These calculated values have been blurred a little, so none is exact

- diamond cubic elemental silicon, complex of a substitutional C atom and a substitutional N atom: approximate HSE06 hybrid DFT transition level above valence band (0/-1) 0.45 eV
- HfO2 (space group Pca21), Si on Hf's site next to Si on Hf's site: approximate HSE06 hybrid DFT (remark: the host may rearrange around Si_Hf–Si_Hf(+2)) transition level above valence band (+2/+1) 0.65 eV
- monoclinic zirconium oxide (space group P2_1/c), Hf interstitial migration, monoclinic, q=+2: approximate r2SCAN meta-GGA migration barrier (along [1 0 0]) 3.35 eV
- alpha-quartz silicon(IV) oxide (space group P3_221), complex of a S dopant on an O site and an interstitial Cu atom: approximate HSE06 hybrid DFT (remark: S_O–Cu_i(+2) is lower with its parts further apart) binding energy (positive if they attract) (S_O(+1) + Cu_i(+1) → S_O–Cu_i(+2)) 0.66 eV
- alpha-Al2O3 (space group R-3c), F on O's site next to Hf on Al's site: approximate HSE06 hybrid DFT binding energy (positive if they attract) (F_O(+1) + Hf_Al(-1) → F_O–Hf_Al(0)) 1.16 eV
- HfZrO4 (space group Pc), C on O's site next to Sr on Hf's site, an ordered alloy: approximate HSE06 hybrid DFT transition level below conduction band (-3/-4) 1.28 eV
- 4H-carborundum, complex of a Cl dopant on a C site and the C vacancy: approximate HSE06 hybrid DFT (remark: Cl_C–v_C(0) has rearranged away from the named sites; Cl_C–v_C(-1) has rearranged away from the named sites) transition level above valence band (0/-1) 2.75 eV
- ZB gallium monoarsenide, complex of a Be dopant on a Ga site and a Ga-on-As antisite: approximate HSE06 hybrid DFT binding energy (positive if they attract) (Be_Ga(-1) + Ga_As(+1) + h⁺ → Be_Ga–Ga_As(+1)) 0.61 eV
- c-boron nitride, complex of a S dopant on a N site and the N vacancy: approximate HSE06 hybrid DFT (remark: S_N–v_N can rearrange into a lower defect; v_N can rearrange into a lower defect) binding energy (positive if they attract) (S_N(+1) + v_N(0) → S_N–v_N(+1)) 1.09 eV
- α-gallium mononitride, complex of a Cd dopant on a Ga site and a Zn dopant on a Ga site: approximate HSE06 hybrid DFT transition level below conduction band (0/-1) 2.9 eV
- rhombohedral LaAlO3 (space group R-3c), F on O's site next to a vacancy of Al: approximate HSE06 hybrid DFT (remark: the host may rearrange around F_O–v_Al(0)) binding energy (positive if they attract) (between neutral defects) 5.23 eV